# Surrogate-model predictions for possibly hypothetical materials (not simulated directly)

Calculations on a (10-14) slab of Ca3Ta2O8 (R-3m) (from the bulk band edges) with ML-r²SCAN yield an ionization potential (IP) of 6.92 eV.